These calculated values have been blurred a little, so none is exact.

Evaluating the CBM of MoSeS relative to PtSTe for monolayer MoSeS stacked on monolayer PtSTe with approximate r2SCAN+rVV10 with HSE06 band edges gives about -0.8 eV.
Checked the approximate r2SCAN+rVV10 with HSE06 band edges CBM of PtTeSe relative to PdSe<sub>2</sub> for monolayer PtTeSe stacked on monolayer PdSe<sub>2</sub> and got about -0.7 eV.
For the CBM of PtTeSe relative to SnS for monolayer PtTeSe stacked on monolayer SnS, the approximate r2SCAN+rVV10 with HSE06 band edges value is -1.23 eV.
For monolayer CF stacked on monolayer MoTe<sub>2</sub>, the CBM of CF relative to MoTe<sub>2</sub> expected from approximate r2SCAN+rVV10 with HSE06 band edges is about -0.9 eV.
For monolayer AlOCl stacked on monolayer ZrS<sub>3</sub>, the CBM of AlOCl relative to ZrS<sub>3</sub> expected from approximate r2SCAN+rVV10 with HSE06 band edges is about 3.0 eV.
For monolayer In2Se3-oct stacked on monolayer HfSeS, we find the approximate r2SCAN+rVV10 with HSE06 band edges CBM of In<sub>2</sub>Se<sub>3</sub>-oct relative to HfSeS to be about -0.7 eV.
This section concerns monolayer ZrSe<sub>2</sub> stacked on monolayer Mo<sub>0.75</sub>W<sub>0.25</sub>S<sub>2</sub>, whose CBM of ZrSe<sub>2</sub> relative to Mo<sub>0.75</sub>W<sub>0.25</sub>S<sub>2</sub> in approximate r2SCAN+rVV10 with HSE06 band edges is about -1.1 eV.
Approximate r2SCAN+rVV10 with HSE06 band edges CBM of CdCl<sub>2</sub> relative to Sb<sub>2</sub>Te<sub>2</sub>Se for monolayer CdCl<sub>2</sub> stacked on monolayer Sb<sub>2</sub>Te<sub>2</sub>Se: 0.87 eV.
The approximate r2SCAN+rVV10 with HSE06 band edges number for the CBM of PtSe<sub>2</sub> relative to Sb<sub>2</sub>Te<sub>3</sub> of PtSe2 on Sb2Te3 is 0.56 eV.
The predicted CBM of SnSb<sub>2</sub>Te<sub>4</sub> relative to SnSe<sub>2</sub> for SnSb2Te4 on SnSe2 (remark: unreliable, as it has next to no gap), using approximate r2SCAN+rVV10 with HSE06 band edges, is about 0.13 eV.
We consider monolayer MoSeS stacked on monolayer MoSe<sub>2</sub>, for which the approximate r2SCAN+rVV10 with HSE06 band edges CBM of MoSeS relative to MoSe<sub>2</sub> is about -0.6 eV.
The CBM of WTeSe relative to WS<sub>2</sub> for monolayer WTeSe stacked on monolayer WS<sub>2</sub>, according to approximate r2SCAN+rVV10 with HSE06 band edges, is -0.59 eV.
In approximate r2SCAN+rVV10 with HSE06 band edges, the CBM of GeI<sub>2</sub> relative to HfSe<sub>3</sub> associated with GeI2 on HfSe3 is 1.3 eV.
For the CBM of BN relative to TeO<sub>2</sub> of monolayer BN stacked on monolayer TeO<sub>2</sub>, approximate r2SCAN+rVV10 with HSE06 band edges yields about 1.91 eV.
What does approximate r2SCAN+rVV10 with HSE06 band edges give for the CBM of GeH relative to SiH of GeH on SiH? -0.33 eV.
For a system consisting of In2Se3-oct on HfNI (remark: unreliable, as it has next to no gap), the approximate r2SCAN+rVV10 with HSE06 band edges CBM of In<sub>2</sub>Se<sub>3</sub>-oct relative to HfNI is -0.51 eV.
Our approximate r2SCAN+rVV10 with HSE06 band edges estimate of the CBM of Mo<sub>0.75</sub>W<sub>0.25</sub>Te<sub>2</sub> relative to WS<sub>2</sub> for monolayer Mo<sub>0.75</sub>W<sub>0.25</sub>Te<sub>2</sub> stacked on monolayer WS<sub>2</sub> is about 0.39 eV.
Going by approximate r2SCAN+rVV10 with HSE06 band edges, the CBM of WSSe relative to ZrSe<sub>2</sub> for WSSe on ZrSe2 should be about 1.66 eV.
